Q: What does ML-r2SCAN+rVV10 give for the (001) surface of Mg5Cd3GaAgTe10 (P21) (from the bulk band edges)?
A: The E_vac − E_VBM is 5.83 eV.

Task: estimate the ML-hybrid DFT (HSE06) result for the tetragonal ZnSrNF (102) surface (P4/nmm) (from the bulk band edges).
Answer: E_vac − E_VBM 3.51 eV

Q: What does ML-DFT (r2SCAN) give for the (101) surface of SrZr(AsO4)2 (C2/m) (from the bulk band edges)?
A: The E_vac − E_VBM is 7.77 eV.

Task: estimate the ML-DFT (r2SCAN) result for the tetragonal VTa9O25 (102) surface (I-4) (from the bulk band edges).
Answer: E_vac − E_VBM 7.90 eV

Task: estimate the ML-hybrid DFT (HSE06) result for the orthorhombic GaCuLa2Se5 (111) surface (Cmc21) (from the bulk band edges).
Answer: E_vac − E_VBM 5.35 eV

Q: What does ML-DFT (r2SCAN) give for the monoclinic AlZnF5 (110) surface (C2/c) (from the bulk band edges)?
A: The E_vac − E_VBM is 10.02 eV.

Task: estimate the ML-r2SCAN+U result for the rhombohedral Rh2Ni13O16 (10-14) surface (R-3m) (from the bulk band edges).
Answer: E_vac − E_VBM 4.62 eV

Q: What does ML-r2SCAN+rVV10 give for the orthorhombic Cd2BeS3 (110) surface (Cmc21) (from the bulk band edges)?
A: The E_vac − E_VBM is 6.35 eV.

Task: estimate the ML-DFT (r2SCAN) result for the hexagonal TiB3O6 (11-20) surface (P63cm) (from the bulk band edges).
Answer: E_vac − E_VBM 5.58 eV

Q: What does ML-hybrid DFT (HSE06) give for the orthorhombic MnLa3N4F (011) surface (Pnma) (from the bulk band edges)?
A: The E_vac − E_VBM is 2.96 eV.

Task: estimate the ML-hybrid DFT (HSE06) result for the cubic Be6Si5O12 (100) surface (I-43m) (from the bulk band edges).
Answer: E_vac − E_VBM 7.46 eV

Task: estimate the ML-r2SCAN+rVV10 result for the (001) surface of Hf4(P2Se6)3 (P-1) (from the bulk band edges).
Answer: E_vac − E_VBM 5.76 eV